{"formula": "TaV3O10", "sg": "P1, No. 1", "case": "at 300 K", "xc": "ML-r2SCAN+U", "isotopically pure lattice thermal conductivity [W/(m K)]": 3.1}
{"formula": "LaCl3", "sg": "P6_3/m, No. 176", "case": "at 300 K", "xc": "ML-r2SCAN+rVV10", "isotopically pure lattice thermal conductivity [W/(m K)]": 2.8}
{"formula": "KCoZrS3", "sg": "P2_1/m, No. 11", "case": "temperature: 300", "xc": "ML-r2SCAN+rVV10", "mean lattice thermal conductivity with one isotope of each element at 300 K by the Boltzmann equation in r2SCAN [W/(m K)]": 2.8}
{"formula": "Yb3Lu5O12", "sg": "R-3", "case": "temperature: 300", "xc": "ML-r²SCAN", "mean lattice thermal conductivity with one isotope of each element at 300 K by the Boltzmann equation in r2SCAN [W/(m K)]": 8}
{"formula": "C13H12ClNO3S", "sg": "P-1, No. 2", "case": "at 300 K", "xc": "ML-r²SCAN", "isotopically pure lattice thermal conductivity [W/(m K)]": 1.4}
{"formula": "Sr2BaBi2", "sg": "P-3m1, No. 164", "case": "at 300 K", "xc": "ML-r2SCAN+rVV10", "isotopically pure lattice thermal conductivity [W/(m K)]": 1.4}
{"formula": "AgInSc2Te4", "sg": "P3m1, No. 156", "case": "temperature: 300", "xc": "ML-r²SCAN", "mean lattice thermal conductivity with one isotope of each element at 300 K by the Boltzmann equation in r2SCAN [W/(m K)]": 0.8}
{"formula": "LiCuB2Se4", "sg": "I23", "case": "temperature: 300", "xc": "ML-r²SCAN", "mean lattice thermal conductivity with one isotope of each element at 300 K by the Boltzmann equation in r2SCAN [W/(m K)]": 2.2}
{"formula": "Cu2ZnSiPoS3", "sg": "Cm, No. 8", "case": "at 300 K", "xc": "ML-r²SCAN", "isotopically pure lattice thermal conductivity [W/(m K)]": 4}
{"formula": "KLiYF5", "sg": "P2_1/c, No. 14", "case": "at 300 K", "xc": "ML-r²SCAN", "isotopically pure lattice thermal conductivity [W/(m K)]": 2.2}
{"formula": "MgGaScO4", "sg": "Imma, No. 74", "case": "at 300 K", "xc": "ML-r²SCAN", "isotopically pure lattice thermal conductivity [W/(m K)]": 24}
{"formula": "K2O", "sg": "Pnma, No. 62", "case": "at 300 K", "xc": "ML-r2SCAN+rVV10", "isotopically pure lattice thermal conductivity [W/(m K)]": 1.4}